Rough figures, taken from calculations and perturbed at random.

In the case of an Y–Zr defect pair (Y_Al–Zr_Al) in alpha-Al2O3 (R-3c, No. 167), the binding energy (positive if they attract) (between neutral defects) from approximate DFT-HSE06 is about 0.4 eV.
For an Al–vacancy defect pair (Al_Zn–V_O) in wurtzite ZnO, the binding energy (positive if they attract) (between neutral defects) at the approximate DFT-HSE06 level of theory is -1.3 eV.
With exchange and correlation described by approximate DFT-HSE06, the binding energy (positive if they attract) (between neutral defects) for Al on Ga's site next to a vacancy of Zn in InGaZnO4 (P2/m, an ordered alloy) (remark: the host may rearrange around Al_Ga–v_Zn(0); Al_Ga–v_Zn can rearrange into a lower defect; the host may rearrange around v_Zn(0)) is about -0.2 eV.
Approximate DFT-HSE06 binding energy (positive if they attract) (between neutral defects) for a Cd–Mn defect pair (Cd_Ga–Mn_Ga) in wurtzite GaN: about 1.2 eV.
The approximate DFT-HSE06 result for the binding energy (positive if they attract) (between neutral defects) of a Re–vacancy defect pair (Re_Mo–V_S) in 2H-MoS2 (P6_3/mmc, No. 194) (remark: the donor level of Re_Mo is probably too deep) is 1.29 eV.
The table lists the approximate DFT-HSE06 binding energy (positive if they attract) (between neutral defects) for a Bi–Ge defect pair (Bi_Si–Ge_Si) in diamond cubic Si (Fd-3m, No. 227) as -0.2 eV.
Method: approximate DFT-HSE06; property: binding energy (positive if they attract) (between neutral defects); structure: a N–H defect pair (N_O–H_i) in monoclinic HfO2; value: about 4.7 eV.
Result for N on P's site next to Zn on Ga's site in zinc-blende GaP (F-43m), approximate DFT-HSE06 level, binding energy (positive if they attract) (between neutral defects): about 0.06 eV.
For reference, the approximate DFT-HSE06 binding energy (positive if they attract) (between neutral defects) for a vacancy–vacancy defect pair (V_Al–V_O) in alpha-Al2O3 (remark: v_Al can rearrange into a lower defect) is about 7.34 eV.
In the approximate DFT-HSE06 description of a Se–Sn defect pair (Se_P–Sn_In) in zinc blende InP (F-43m, No. 216), the binding energy (positive if they attract) (between neutral defects) is about -0.53 eV.
At the approximate DFT-HSE06 level, the binding energy (positive if they attract) (between neutral defects) for a C–C defect pair (C_As–C_As) in zinc blende AlAs (F-43m, No. 216) is -0.47 eV.
Approximate DFT-HSE06 puts the binding energy (positive if they attract) (between neutral defects) for a vacancy of Ga next to a vacancy of O in InGaZnO4 (P2/m, an ordered alloy) (remark: the host may rearrange around v_Ga(0); v_Ga can rearrange into a lower defect) at about 4.18 eV.
[approximate DFT-HSE06] The binding energy (positive if they attract) (between neutral defects) for a Ga–Y defect pair (Ga_Al–Y_Al) in 2H-AlN is about 0.0 eV.
